Estimated by a model fitted to DFT

## ScSe(100) on a SrNb4O6(001) substrate
ML-predicted r2SCAN+rVV10 results
W_sep: 1.1 J m⁻²

## Im-3m Ta(111) on P63/mmc Nb2GaC(0001)
ML-predicted r2SCAN+rVV10 results
W_sep: 4.4 J m⁻²

## Mn2Au(001) on a NaInS2(10-11) substrate
ML-predicted r2SCAN+rVV10 results
remark: this method failed a lab check: work of separation
W_sep: 1.4 J m⁻²

## P-3m1 PdTe2(0001) on F-43m CdS(111)A
ML-predicted r2SCAN+rVV10 results
remark: this method failed a lab check: work of separation
W_sep: 0.4 J m⁻²